ordered BeSe$_{0.75}$S$_{0.25}$ in Pmn2$_1$ by ML-r2SCAN+rVV10 shifted to the HSE06 gap => V-number 26.6